Estimates, from a fitted model

# ML-estimated band gap [eV]; ML-estimated Debye temperature Θ_D [K]; ML-estimated melting point [K]
Ba0.08Ca0.92Se = 3.90 306 2217
ordered LiSe0.5S1.5 = 2.21 300 672
Cs3Bi1.1Sb0.9Br9 = 2.39 126 931
Fe0.1Cr0.9PS4 = 1.44 278 1064
CuDy2Ag3Te5 = 0.77 168 1218
Na2Ca0.96Cd0.04SnS4 (R3c, no. 161) = 3.01 266 1201
Rb1.7Cs0.3NaBiBr6 (Fm-3m, no. 225) = 2.54 135 831
CsIn0.03W1.97O6 = 2.69 293 1452
Cs2Dy2BeZn3Te8 = 1.78 158 1319
Sn0.35Ca0.65Se (Fm-3m, no. 225) = 1.67 255 1511
Sr2ZnCu2(ClO)2 (I4/mmm, no. 139) = 2.71 284 1216
Dy1.2Gd0.8O3 = 5.26 386 2515
SrKLaTe3 (Cmcm) = 2.48 164 1430
Al0.19Ga0.81As = 1.66 345 1443
KNb2HfS10 = 1.62 224 1216
NaScGeS4 = 2.52 284 1149
K0.6Ag1.4MoO4 = 3.40 215 987
H2NaVCl6 = 2.66 216 542
MgSe0.98S0.02 = 4.62 369 1824
Mn3AsO4F = 3.97 399 1346
Rb7Sn3Te2As3S15 = 2.08 174 851
Gd3AsO3 = 1.41 318 2223
MgB2Se4 = 2.85 261 996
Cs2AgBr1.88Cl0.12F = 3.60 126 710
Zn6Se5S = 2.71 279 1723
Tl0.2Rb0.8PbI3 = 1.98 104 683
Zn0.963Mn0.107Ga1.94O4 = 4.04 546 1946
BaSiAg2S4 = 2.40 223 1276
PbS0.85Se0.15O4 = 4.79 254 994
Rb4Hf3Se15 = 1.88 165 1069
Zn3AgPS6 = 2.86 292 1220
SrAsSe3 = 1.73 197 973